Estimates for ideal, clean interfaces

[ML-predicted r2SCAN+rVV10] I-42m Ag2ZnSnS4(001) on Pm-3m ScF3(100): work of separation = 0.3 J/m²
[ML-predicted r2SCAN+rVV10] V3Si(100) on AgScO2(01-12) (remark: this method failed a lab check: work of separation): work of separation = 2.2 J/m²
[ML-predicted r2SCAN+rVV10] TaN(10-10) (P-62m) on Ac(100): work of separation = 3.26 J/m²
[ML-predicted r2SCAN+rVV10] TaO2(100) on In(101): work of separation = 0.38 J/m²
[ML-predicted r2SCAN+rVV10] I4/mmm Ca4P2O(001) on R-3m Bi2Te2Se(0001): work of separation = 0.46 J/m²
[ML-predicted r2SCAN+rVV10] Zr(10-11) on CuGaS2(101) (remark: this method failed a lab check: work of separation): work of separation = 2.79 J/m²
[ML-predicted r2SCAN+rVV10] SrGa4(101) on BaAgP(10-12) (remark: this method failed a lab check: work of separation): work of separation = 1.64 J/m²
[ML-predicted r2SCAN+rVV10] Pm-3m LaCd(100) on Im-3m Na(100): work of separation = 0.81 J/m²
[ML-predicted r2SCAN+rVV10] RuAl(110)/β-silicon nitride-type Si3N4(0001) (remark: this method failed its lab check): work of separation = 2.54 J/m²
[ML-predicted r2SCAN+rVV10] Ru(10-10) on CdTe(110) (remark: this method failed a lab check: work of separation): work of separation = 1.94 J/m²
[ML-predicted r2SCAN+rVV10] P63/mmc C(0001) on R-3c GaF3(0001) (remark: this method failed a lab check: work of separation): work of separation = 0.27 J/m²
[ML-predicted r2SCAN+rVV10] Fm-3m LiI(100) on Fm-3m GeTe(100): work of separation = 0.39 J/m²
[ML-predicted r2SCAN+rVV10] CdO(100) on ZnSb2O6(100): work of separation = 0.81 J/m²
[ML-predicted r2SCAN+rVV10] P63/mmc TaS2(0001) on F-43m ZnSe(100) (remark: this method failed a lab check: work of separation): work of separation = 0.42 J/m²
[ML-predicted r2SCAN+rVV10] I4/mmm Sr3Ti2O7(001) on F-43m AlSb(100): work of separation = 1.11 J/m²
[ML-predicted r2SCAN+rVV10] NdPt2(100) on Zr3Te(100): work of separation = 3.48 J/m²
[ML-predicted r2SCAN+rVV10] Pm-3m SrTl(110) on Cmc21 SrBi2Ta2O9(110) (remark: this method failed a lab check: work of separation): work of separation = 1.74 J/m²
[ML-predicted r2SCAN+rVV10] hexagonal C(0001) on Sn(100): work of separation = 0.34 J/m²
[ML-predicted r2SCAN+rVV10] SrZnF4(112) on MgBr2(0001): work of separation = 0.24 J/m²
[ML-predicted r2SCAN+rVV10] HfN(100) on WB(112): work of separation = 3.61 J/m²
[ML-predicted r2SCAN+rVV10] TaRu(110) on Sc2C(0001): work of separation = 3.53 J/m²
[ML-predicted r2SCAN+rVV10] YPd3(111) on Cu2CdGeSe4(103) (remark: this method failed a lab check: work of separation): work of separation = 1.73 J/m²
[ML-predicted r2SCAN+rVV10] ThGe(100) on AuSn(0001): work of separation = 2.17 J/m²
[ML-predicted r2SCAN+rVV10] Pm-3m ZrRu(100) on Pnma ScAlO3(100) (remark: this method failed a lab check: work of separation): work of separation = 2.37 J/m²
[ML-predicted r2SCAN+rVV10] Cmcm TaB(111) on Imm2 Cu2GeTe3(010): work of separation = 1.9 J/m²
[ML-predicted r2SCAN+rVV10] NiGe(101) on Pt2Si3(0001): work of separation = 2.61 J/m²
[ML-predicted r2SCAN+rVV10] Pm-3m VTc(100) on P63/mmc Ti3SiC2(10-12): work of separation = 4.81 J/m²
[ML-predicted r2SCAN+rVV10] CoB(210) on Ta(110): work of separation = 5.22 J/m²
[ML-predicted r2SCAN+rVV10] CoAl(110)/BaO(001) (remark: this method failed a lab check: a work of adhesion's change between two substrates): work of separation = 0.7 J/m²
[ML-predicted r2SCAN+rVV10] Ac(110) on Co2FeAl(110): work of separation = 2.56 J/m²
[ML-predicted r2SCAN+rVV10] TaNi2(112) on Ag(100): work of separation = 2.59 J/m²
[ML-predicted r2SCAN+rVV10] I41/amd MoB(001) on P-421m BaSe3(001) (remark: this method failed a lab check: work of separation): work of separation = 1.81 J/m²